According to ML-DFT (r2SCAN), a dilute Ga solute in iridium in #225 has a solution energy relative to the elemental solute of -0.46 eV. According to ML-DFT (r2SCAN), the Ga6 Rh5 Ru1(011) surface in #71 has a work function φ of 4.59 eV. According to ML-r2SCAN+rVV10 with HSE06 band edges, the RbF(100) [Fm-3m]/WSe₂(0001) [P6₃/mmc] interface has a ΔE_v (RbF relative to WSe₂) of -2.57 eV. According to ML-r2SCAN+rVV10 with HSE06 band edges, Li substituting for Cu (LiCu) in spinel CuFeCr₄S₈ (remark: further charges may be stable) has an acceptor ionization energy (0/1-) of 1.05 eV.